Compound; Space group; Functional; ΔH_f [eV per atom]
Lu(OH)2Cl; Pnma; ML-r2SCAN; -2.3
Rb2AgO(NO3); C2221; ML-r2SCAN; -0.9
tetragonal zirconium palladium platinum germanide ZrPdPt4Ge; #123; ML-r2SCAN; -0.8
monoclinic molybdenum zinc silicide MoZnSi2; #4; ML-r2SCAN; -0.2
monoclinic C6N12Zn2Zr19; #12; ML-r2SCAN; -1.5
orthorhombic gadolinium niobium oxide Gd3NbO7; #71; ML-r2SCAN; -3.6
monoclinic Cd2HoNiO7V; #10; ML-r2SCAN+U; -2.2
V2BiO2; I4/mmm; ML-PBEsol; -1.4
tetragonal W3MgIr4 intermetallic; #139; ML-r2SCAN; -0.3
triclinic C8H18CrN16O6; #2; ML-r2SCAN+rVV10; -0.2
hexagonal OPb4Se3; #187; ML-r2SCAN; -0.7
monoclinic Co3GeHI; #11; ML-HSE06; 0.0